Machine-learning estimates, not calculations

With ML-predicted HSE06, we obtain for a vacant Ga site paired with substitutional Cu on the Ga site at nearest-neighbour distance in wurtzite GaN an energy released by the reaction Cu_Ga(0) + v_Ga(+1) → Cu_Ga–v_Ga(+1) of 1.47 eV.

With ML-HSE06, we obtain for N substituting for O beside B at a Be site in wurtzite BeO (remark: shallow levels aren't counted) a +1/0 level, VBM-referenced of 1.29 eV.

Calculations on C on O's site next to P on Si's site in Si2N2O (Cmc21) with surrogate HSE06 (remark: shallow levels aren't counted) yield a ε(-1/-3) − E_V of 6.21 eV.

Calculations on substitutional phosphorus on the oxygen sublattice beside fluorine on the oxygen site in monoclinic HfO2 with ML-predicted HSE06 yield a binding energy associated with F_O(+1) + P_O(+7) → F_O–P_O(+8) of -1.3 eV.

With surrogate HSE06, we obtain for C on the Mg sublattice and one B atom in place of a host Mg atom side by side in MgO (Fm-3m) a reaction energy gain for B_Mg(+1) + C_Mg(-2) → B_Mg–C_Mg(-1) of 3.68 eV.

With estimated HSE06, we obtain for one Ag atom in place of a host Hf atom adjacent to La substituting for Zr in HfZrO4 (Pc) (an ordered alloy) a complex binding energy for total charge -1 of 0.8 eV.

With surrogate HSE06, we obtain for substitutional Ag on the Al sublattice paired with a Zr_Al substitution in alpha-Al2O3 (R-3c) a pair binding energy at total charge -2 of 0.38 eV.

With surrogate HSE06, we obtain for Ge on Si's site next to Pd on Si's site in diamond cubic Si a binding energy associated with Ge_Si(0) + Pd_Si(-1) → Ge_Si–Pd_Si(-1) of 0.01 eV.

With surrogate HSE06, we obtain for As substituting for Zr next to a vacancy on the Zr sublattice in monoclinic ZrO2 a charge-conserving binding energy for As_Zr(+1) + v_Zr(-1) → As_Zr–v_Zr(0) of 0.85 eV.

With surrogate HSE06, we obtain for a vacancy on the Al sublattice in the first coordination shell of an interstitial Co atom in rhombohedral LaAlO3 a binding energy (attraction positive) for v_Al(-3) + Co_i(0) → v_Al–Co_i(-3) of 1.27 eV.

Calculations on a complex of Si on the C sublattice and a single Cl interstitial at nearest-neighbour separation in C (Fd-3m) with ML-predicted HSE06 yield a binding energy in the neutral charge state of 0.23 eV.

With ML-estimated HSE06, we obtain for Ca on Ga's site next to Mo on Ga's site in beta-Ga2O3 (remark: shallow levels aren't counted) a ε(0/-1) measured down from the conduction band edge of 0.57 eV.

Calculations on S on O's site next to Te on O's site in alpha-quartz SiO2 (P3221) with surrogate HSE06 (remark: shallow levels aren't counted) yield a thermodynamic +2/+1 level above the valence band of 1.78 eV.

Calculations on a vacancy of Si next to interstitial Co in 4H-SiC with ML-HSE06 (remark: shallow levels aren't counted) yield a ε(-1/-2) − E_V of 2.51 eV.

Calculations on Be(Ti) diffusing via V(Ti) carrying total charge -6 in rutile TiO2 with ML-predicted r2SCAN yield an activation energy for migration of 1.48 eV.

Calculations on Nb on Si's site next to interstitial O in β-Si3N4 with ML-estimated HSE06 yield a binding energy (positive if they attract) (Fermi level at the valence band's top) of 0.68 eV.